# Learned estimates of DFT results for materials that may not exist

At the ML-r2SCAN meta-GGA level, the (001) NiAlO3 surface (Pnma) shows an isotropic surface stress f (tensile positive) of 1.27 N/m.